1. monolayer WSi<sub>2</sub>N<sub>4</sub> in contact with TaN(110): ML-r²SCAN+rVV10 with HSE06 band edges (remark: this method failed a lab check) electron Schottky barrier 0.46 eV
2. monolayer InSe on HfN(100): ML-r²SCAN+rVV10 with HSE06 band edges (remark: this method failed a lab check) electron Schottky barrier 0.43 eV
3. monolayer GaTe in contact with TiN(100): ML-r²SCAN+rVV10 with HSE06 band edges (remark: this method failed a lab check) electron Schottky barrier 0.18 eV
4. monolayer α-In<sub>2</sub>Se<sub>3</sub> (octahedral In down) in contact with ZrTe<sub>2</sub>: ML-r²SCAN+rVV10 with HSE06 band edges (remark: this method failed a lab check) electron Schottky barrier -0.11 eV
5. monolayer GaTe in contact with PdBi<sub>2</sub>: ML-r²SCAN+rVV10 with HSE06 band edges (remark: this method failed a lab check) electron Schottky barrier 0.38 eV
6. monolayer GaSe on Zr(0001): ML-r²SCAN+rVV10 with HSE06 band edges (remark: this method failed a lab check) electron Schottky barrier 1.60 eV
7. monolayer phosphorene in contact with Ir(110): ML-r²SCAN+rVV10 with HSE06 band edges (remark: this method failed a lab check) electron Schottky barrier 0.52 eV
8. monolayer ZrS3 on Os(10-10): ML-r²SCAN+rVV10 with HSE06 band edges (remark: this method failed a lab check) electron Schottky barrier 0.19 eV